Estimates for ideal, clean interfaces

formula  functional  remark  work of separation [J/m^2]
Pm-3m MgAg(110) on I41/amd YSi2(103)  ML-r2SCAN+rVV10  -  1.56
FePt (001)/tetragonal PbTiO$_3$ (100)  ML-r2SCAN+rVV10  this method failed a lab check: work of separation  1.85
Y$_4$C$_5$ (100)/LaCd (110)  ML-r2SCAN+rVV10  -  1.44
Na (111)/V$_2$GaC (0001)  ML-r2SCAN+rVV10  -  1.5
HfO$_2$ (001) (Pbca)/Y$_2$Ge$_2$O$_7$ (001)  ML-r2SCAN+rVV10  -  2.37
Ti$_3$Se$_4$ (10$\bar{1}$0)/GdScO$_3$ (110)  ML-r2SCAN+rVV10  this method failed a lab check: work of separation  1.58
rhombohedral RbLaS2(10-14) covered by cubic PbTiO3(100)  ML-r2SCAN+rVV10  -  0.82
ScRh$_3$ (110)/Sb$_2$Se$_3$ (101)  ML-r2SCAN+rVV10  this method failed a lab check: work of separation  2.6